# Machine-learning estimates for known or invented materials (not calculations)

Task: estimate the ML-r²SCAN+U result for Sr3Mo2NbO9 [P-3m1].
Answer: hole mass 1.89 m_e

Task: estimate the ML-DFT (r2SCAN) result for the (0001) surface of Zr$_{3}$N$_{2}$ [R-3c, no. 167].
Answer: work function 4.34 eV

Task: estimate the ML-DFT (r2SCAN) result for Ta2Al2VRu2Rh2 [P-6].
Answer: shear modulus 100 GPa

Q: What does ML-DFT (r2SCAN) give for Ta$_{2}$AlLiO$_{5}$ [P-6c2, no. 188]?
A: The bulk modulus is 192 GPa.

Q: What does ML-hybrid DFT (HSE06) give for an Y dopant on a C site in AlLuCO [P6$_{3}$mc, no. 186] (remark: further charges may be stable)?
A: The transition level above valence band (0/-1) is 1.81 eV.

Task: estimate the ML-r²SCAN+rVV10 with HSE06 band edges result for graphite/single-layer Bi$_{2}$Te$_{3}$ (remark: this method failed a lab check).
Answer: electron barrier -0.40 eV

Q: What does ML-r²SCAN, quasi-harmonic to first order give for Mo$_{2}$Ti$_{24}$N$_{4}$O$_{5}$ [Ibam, no. 72]?
A: The mean linear thermal expansion at 300 K by r2SCAN is 7.0 10⁻⁶/K.

Q: What does ML-DFT (r2SCAN) give for K3AsO3S [R3c]?
A: The mean electron mass is 0.49 m_e.

Q: What does ML-r²SCAN+rVV10 give for tetragonal MgSiAs$_{2}$(100) with a cubic InP(111)B overlayer (remark: this method failed a lab check)?
A: The work of separation is 1.84 J/m².

Q: What does ML-DFT (r2SCAN) give for the (60-1) surface of ordered Ta$_{0.5}$Nb$_{0.5}$Os$_{4}$ [C2, no. 5]?
A: The surface energy is 3.04 J/m2.

Task: estimate the ML-DFT (r2SCAN) result for GaBi$_{2}$Mg [Fm-3m, no. 225].
Answer: shear modulus 8.0 GPa

Q: What does ML-r²SCAN with HSE06 band edges give for interstitial H in Mg$_{2}$Ca$_{2}$GeSi [P4mm, no. 99] (remark: further charges may be stable)?
A: The transition level above valence band (0/-1) is 0.19 eV.

Task: estimate the ML-hybrid DFT (HSE06) result for the (100) surface of SrLaAl3O7 [P21] (from the bulk band edges).
Answer: ionization energy 5.02 eV

Q: What does ML-DFT (r2SCAN) give for the (001) surface of ZrTcAu [I4/mmm]?
A: The work function is 4.54 eV.

Task: estimate the ML-DFT (r2SCAN) result for Zn2Si [Fm-3m].
Answer: estimated band gap 0.00 eV

Task: estimate the ML-DFT (r2SCAN) result for a dilute Sb solute in Ga [Fm-3m].
Answer: heat of solution from its element 0.86 eV

Q: What does ML-r²SCAN+U give for NiScF5 [C2/c]?
A: The bulk modulus is 106 GPa.

Task: estimate the ML-r²SCAN+rVV10 with HSE06 band edges result for the V(110)–CaSnO$_{3}$(001) interface.
Answer: electron barrier 0.08 eV

Task: estimate the ML-RPBE result for the (010) surface of NbMo6Se8 [P-1].
Answer: adsorption energy of O by RPBE -0.03 eV

Task: estimate the ML-r²SCAN and HSE06 result for SrGeIrO$_{6}$ [P-31c, no. 163].
Answer: static permittivity 13.7

Q: What does ML-DFT (r2SCAN) give for Au$_{9}$MoNi$_{3}$Mg$_{2}$La$_{3}$ [Imm2, no. 44]?
A: The estimated band gap is 0.00 eV.

Q: What does ML-HSE06 + spin-orbit coupling give for In0.5Al0.125Ga0.375As/ZnS0.5Te0.5 on GaAs(001) (remark: this method failed a lab check)?
A: The electron barrier from the first layer into the second is 0.74 eV.

Task: estimate the ML-DFT (r2SCAN) result for the (0001) surface of Sc$_{6}$K$_{2}$Te$_{9}$ [P-31m, no. 162].
Answer: work function 1.34 eV

Q: What does ML-r²SCAN+rVV10 with HSE06 band edges give for cubic LaSn$_{3}$(110) on a monoclinic InTaO$_{4}$(110) substrate (remark: this method failed a lab check)?
A: The electron barrier is 1.36 eV.